Estimates, from a fitted model

For each compound: ML-estimated band gap E_g [electron volts]; ML-estimated highest phonon frequency [cm⁻¹]; ML-estimated thermal conductivity [W/(m K)]; ML-estimated Debye temperature [K]; ML-estimated volume per atom [Å³]
Tl0.24Ba2.76Ta2S8 is 1.68 440 0.58 225 25.0
AsSc4S8 is 1.83 410 1.8 345 21.0
Cs4FeSn3Br12 is 1.72 190 0.35 133 36.5
Ag0.928K2.07YF4.5Cl1.5 is 5.09 480 1.0 255 19.30
Al2Si0.935O4.408F1.74H0.26 is 8.83 1300 8 829 9.39
Pr3WSe6Cl3 is 1.60 310 0.73 219 24.7
Ca4Si3S9Cl2 is 3.77 610 1.5 312 23.4
MgEr2Te4 is 1.59 210 1.5 178 33.1
SrCsCO3F is 6.36 1500 1.2 293 17.65
AgHgOBr is 2.22 530 0.79 113 22.0
Li2WO3 is 1.46 710 6.7 505 8.89
AgAlSiS4 (I-4, #82) is 3.64 540 0.9 289 21.4
KSi3V3O14 is 2.52 1100 3.0 500 13.03
V1.96P0.04O3 is 0.49 680 5.6 599 9.96
LaYFe2O6 is 2.05 670 4.0 489 11.83
B3Te is 2.11 1300 34 465 14.02
K3In3Sn7Se20 is 1.79 250 0.78 160 29.6
ZnSe0.1S0.9 is 3.36 330 7.9 334 20.0
Cu2ZnSn0.76Si0.24S4 is 1.71 450 2.8 318 19.52
W2BiSeCl13 is 2.05 460 0.70 145 27.4
TcIrSeCl5 is 1.24 400 2.1 176 23.4
Y4Zr(SeO)4 is 1.27 550 2.0 321 19.05
Lu0.3Yb0.7AsO4 is 4.16 930 5.0 425 12.68
Ba1.724H2.447Br0.8Cl0.2 is 3.15 940 1.7 227 22.0
Ti0.99As0.01O2 is 3.20 820 7.1 748 10.72
Sr0.3Na0.7FeW2O8 is 2.28 960 2.4 368 12.77
BaPO3 is 6.63 1100 2.6 325 16.57
CsMg2Ta3Te2O14 is 4.04 940 1.3 321 15.07
KYb0.95Sm0.05W2O8 is 4.28 940 3.2 355 12.99
GaP0.79Sb0.21 is 1.78 370 15 387 21.9
Co3CuBSbO4 is 1.10 950 5.7 373 11.34
Be2SiSnAs4 is 1.43 570 16 387 20.3